A fitted model's guesses for materials that may not exist

Q: What does ML-r2SCAN with HSE06 band edges give for the CoSi/CdZnTe2(001) interface (remark: this method failed a lab check)?
A: The electron injection barrier is 0.77 eV.

Task: estimate the ML-RPBE result for a Ti5VAu2(100) slab in #115.
Answer: H adsorption energy (RPBE) -0.94 eV

Task: estimate the ML-r2SCAN+U result for LiCuPO4 in I-4.
Answer: predicted energy band gap 2.03 eV

Task: estimate the ML-DFT-r2SCAN result for Y2Cu3SnGe4 in P-4m2.
Answer: ΔHf -0.39 eV atom⁻¹

Q: What does ML-DFT-r2SCAN give for the a-SiO2/a-HfO2 interface with Zr–Nb oxide interlayer (cation ratio 75:25) (remark: a learned potential made the glass; this method failed a lab check; the HfO2 is largely crystalline)?
A: The Vt shift is -0.087 V.

Task: estimate the ML-DFT-r2SCAN result for amorphous ZrGaGeTe (atomic ratio Zr:Ga:Ge:Te = 19:11:28:42) (remark: a learned potential made the glass).
Answer: dielectric constant κ (static) 22.6

Task: estimate the ML-DFT-r2SCAN result for a neutral rhodium vacancy defect (Vac_Rh) in BaRhIn in #14 (Rh-rich).
Answer: E_form 0.86 eV

Q: What does ML-r2SCAN+rVV10 give for Ag2BiInO4 in #36?
A: The shear elastic modulus is 16.7 GPa.

Q: What does ML-r2SCAN+rVV10 give for Ni(111) on B-ended TaB2(0001) (aluminium diboride structure) (remark: this method failed a lab check)?
A: The reversible work per unit area to separate the interface into two free surfaces is 4.23 J/m2.

Q: What does ML-r2SCAN+rVV10 with HSE06 band edges give for V3S(101) [I-42m]/GeO2(101) [P4_2/mnm] (remark: this method failed a lab check)?
A: The electron injection barrier is 0.27 eV.

Q: What does ML-DFT-r2SCAN give for the (210) surface of ScRh2Bi in Fm-3m?
A: The vacuum work function is 3.84 eV.

Task: estimate the ML-r2SCAN+U result for Fe6P6WBr3O27 in #143.
Answer: conduction-band effective mass 16.1 m₀

Task: estimate the ML-DFT-r2SCAN result for Cs5PaS5 in #12 (at 300 K).
Answer: κL (isotopically pure) 0.73 W/mK

Q: What does ML-r2SCAN+rVV10 with HSE06 band edges give for the InSe(0001) [R3m]/CaZn2P2(0001) [P-3m1] interface, lattice match 2?
A: The valence-band edge of InSe above that of CaZn2P2 is -1.17 eV.

Task: estimate the ML-r2SCAN+U result for LiCd2CrF8 in #65 (remark: without LO-TO splitting).
Answer: maximum zone-center phonon frequency (no LO-TO splitting) 583 1/cm

Q: What does ML-DFT-r2SCAN give for AgScTiS4 in #74?
A: The ΔHf is -1.47 eV atom⁻¹.